Compound  Functional  Remark  Result
Al0.6Si0.25Sc0.15O1.625 glass  ML-hybrid DFT (HSE06)  a learned potential made the glass  predicted bandgap energy with band tails included 5.53 eV
amorphous Si60Mg27Sc13 oxide  ML-hybrid DFT (HSE06)  a learned potential made the glass  predicted bandgap energy with band tails included 5.59 eV
Si0.56Y0.27Ti0.17O1.865 glass  ML-hybrid DFT (HSE06)  a learned potential made the glass  predicted bandgap energy with band tails included 4.69 eV
As13Ge24Se7Si8Te48 glass  ML-r2SCAN+D3  a learned potential made the glass  predicted electronic band gap ignoring tail states 1.08 eV
Al0.49Mg0.33Y0.18OxNy glass (N/(N+O) = 0.4)  ML-hybrid DFT (HSE06)  a learned potential made the glass  predicted bandgap energy with band tails included 3.47 eV
amorphous Sr40As39Al21 oxide  ML-DFT (r2SCAN)  a learned potential made the glass  predicted bandgap energy with band tails included 3.74 eV
Ge23Sb36Se41 glass  ML-r2SCAN+D3  a learned potential made the glass  predicted electronic band gap ignoring tail states 1.16 eV
Si0.65Sc0.28Sr0.07O1.79 glass  ML-DFT (r2SCAN)  a learned potential made the glass  predicted bandgap energy with band tails included 4.38 eV
amorphous Sc54Mg46 oxynitride with 39% N  ML-DFT (r2SCAN)  a learned potential made the glass  predicted bandgap energy with band tails included 2.52 eV
amorphous Ga8Ge8Si11S73  ML-r2SCAN+D3  a learned potential made the glass  predicted electronic band gap ignoring tail states 2.26 eV
Al0.79Ta0.19Ti0.02O1.7 glass  ML-hybrid DFT (HSE06)  a learned potential made the glass  predicted bandgap energy with band tails included 4.93 eV
amorphous As52La24Ta24 oxynitride with 35% N  ML-hybrid DFT (HSE06)  a learned potential made the glass  predicted bandgap energy with band tails included 3.44 eV